At the ML-r²SCAN level, MgAl₃Ge₃ (No. 148) shows an absorption cross section per particle volume (C_abs/V) for a small sphere immersed in water, 700 to 1350 nm of 7.3 μm²/μm³. According to ML-DD-r2SCANH with spin-orbit coupling, KRb2AlTeSe2 (P21/c) has an Eg^dir − Eg (DD-r2SCANH) of 0.02 eV. According to ML-r²SCAN, Ca₃V₆Cu₂Si (No. 166) has a luminous transmittance T_lum for a 10 nm thin film of 25 %. At the ML-r2SCAN+rVV10 level, Tb(NO₃)₃ (No. 14) (remark: 4f levels left out) shows a pressure coefficient of the band gap dE_g/dP of -1 meV/GPa.